# A fitted model's guesses for materials that may not exist

| Crystal | Space group | Theory | Result |
|---|---|---|---|
| SbPO2F6 | P-1 | ML-r²SCAN+rVV10 | calculated density 3.68 g cm⁻³ |
| MnCu2Bi2O4S2 | I4/mmm | ML-r²SCAN+rVV10 | ε2 at 1.25 eV excluding the intraband (Drude) term 2.86 |